Task: estimate the ML-r2SCAN result for a dilute P solute in Al in Fm-3m.
Answer: solution enthalpy referenced to the pure solute element 0.7 eV

Task: estimate the ML-r2SCAN result for La6Sn2Pt6Rh3 in Amm2.
Answer: incompressibility 109 GPa

Q: What does ML-r2SCAN on a learned potential's paths give for vacancy-mediated lanthanum self-diffusion in LaSb3O9 in P21/m (ion charge: 3, path: the easiest)?
A: The diffusion barrier is 3.5 eV.

Q: What does ML-r2SCAN give for amorphous Ta70La27Hf3 oxide (remark: a learned potential made the glass)?
A: The zero-frequency dielectric constant is 20.

Q: What does ML-r2SCAN+U give for TiPtF6 in P-31c (remark: without LO-TO splitting)?
A: The highest optical phonon frequency at Γ is 649 cm-1.

Q: What does ML-r2SCAN+rVV10 with HSE06 band edges give for hexagonal ZnO(10-10) contacted by tetragonal WSi2(001) (remark: this method failed a lab check)?
A: The E_c − E_F at the interface is -0.1 eV.

Q: What does ML-r2SCAN+rVV10 on a learned potential's paths give for vacancy-mediated barium self-diffusion in BaY3Se4 in P63/mmc (path: the easiest)?
A: The diffusion barrier is 1.0 eV.

Q: What does ML-HSE06 give for Ge12H6As4O2S in P-1?
A: The estimated bandgap energy is 1.5 eV.